Surrogate-model predictions

compound, theory, remark, work of separation [J/m²]
CoGa3(100) (P4_2/mnm)/TaN(100) (Fm-3m), estimated r²SCAN+rVV10, -, 2.17
TaB2(10-11) (P6/mmm)/CoGe2(201) (Cmce), estimated r²SCAN+rVV10, -, 2.58
LaMg3(110) (Fm-3m)/InSb(110) (F-43m), estimated r²SCAN+rVV10, this method failed a lab check: work of separation, 1.37
DyH2(111) (Fm-3m)/Y3Ge5(010) (Fdd2), estimated r²SCAN+rVV10, -, 1.46
InBi(102) (P4/nmm)/CuBSe2(110) (I-42d), estimated r²SCAN+rVV10, this method failed a lab check: work of separation, 0.43
Im-3m Nb(100) on I4/mcm Zr2Si(001), estimated r²SCAN+rVV10, -, 4.7
TiAl(101)–W-terminated W2B(001) interface, estimated r²SCAN+rVV10, "this method has passed no lab check, and failed one on pairs that react", 5.01
TaS2(0001) (P6_3/mmc)/Fe(110) (Im-3m), estimated r²SCAN+rVV10, -, 2.12
CsCuO(110) (Cmcm)/CdO(100) (Fm-3m), estimated r²SCAN+rVV10, -, 0.37
Ca2Nb2O7(110) (Fd-3m)/ZrCoBi(110) (F-43m), estimated r²SCAN+rVV10, -, 1.15
ScB12(110) (Fm-3m)/W(110) (Im-3m), estimated r²SCAN+rVV10, -, 4.81
InVO4(010) (Cmcm)/InGaO3(0001) (P6_3/mmc), estimated r²SCAN+rVV10, -, 1.79
Gd2BiO2(101) (I4/mmm)/MgTiO3(01-12) (R-3), estimated r²SCAN+rVV10, this method failed a lab check: work of separation, 1.56
NbSe2(0001) (P6_3/mmc)/AgAlS2(103) (I-42d), estimated r²SCAN+rVV10, this method failed a lab check: work of separation, 0.29
TlF3(101) (Pnma)/BaNiF6(10-10) (R-3m), estimated r²SCAN+rVV10, -, 0.3
Nb2GaC(0001) (P6_3/mmc)/V3Ge(110) (Pm-3n), estimated r²SCAN+rVV10, -, 4.62